Estimates, from a fitted model

For each compound: ML-estimated band gap [electronvolts]; ML-estimated mean atomic volume [Å³]; ML-estimated ΔH_f [eV/atom]; ML-estimated static dielectric constant; ML-estimated bulk modulus K [GPa]
PbTe₀.₆Se₀.₃₅O₀.₀₄₇Sb₀.₀₀₃ = 0.29, 31, -0.42, 351, 45
Sc₂Ti₀.₉₆V₀.₀₄O₅ = 3.54, 12.4, -3.7, 18.2, 160
Er₀.₄Gd₀.₆PdBi = 0.07, 24, -1.0, 23.0, 90
InP₀.₉₆Sb₀.₀₄ = 1.25, 26, -0.34, 13.0, 68
TbAl(TaO₄)₂ = 4.67, 11.6, -3.4, 20.4, 190
Li₀.₂O₀.₈Ge₂ = 1.49, 17.9, -0.72, 15.1, 55
CsIn₂Se₃Br = 2.40, 34, -1.0, 9.0, 16
BaGa₂Te₄ = 1.41, 35, -0.9, 11.2, 24
CoSbS₃ = 1.16, 19.8, -0.38, 22.7, 38
Dy₄Te₃O₄ = 1.30, 20, -2.9, 19.5, 80
Si₂.₇Ge₀.₃Os₂ = 0.87, 13.8, -0.41, 30.9, 230
Nb₀.₉₇Ni₀.₀₃N₂ = 1.37, 10.1, -0.71, 29.5, 290
NaEuPSe4 = 2.01, 27, -1.1, 10.5, 25
BaSr₂Sm₂O₈ = 4.26, 16.0, -3.0, 19.5, 100
Sm₂Mn₀.₉₄Cr₀.₀₆CoO₆ [P2₁/c, monoclinic] = 1.27, 11.4, -2.8, 17.7, 170
K₂NaS₄Ta = 3.17, 28, -1.4, 7.9, 18